Predictions of a model fitted to DFT

Ba6Se5S (space group C2/m) was studied in ML-r2SCAN + SOC, where its conduction-band spin-splitting coefficient α equals 0.0000 eV Å.
Within ML-DFT-r2SCAN, Mo6PtZn (space group Pm-3) is found to have a S-wave velocity VS of 3.22 km/s.
Within ML-DFT-r2SCAN, Mn2V3Co8SiIr4 (space group Imm2) is found to have a resistivity × MFP, worst axis of 32.1 ×10⁻¹⁶ Ω m².
Within ML-r2SCAN+rVV10, SbSeCl9 (space group C2/m) is found to have a density ρ of 2.82 g/cm³.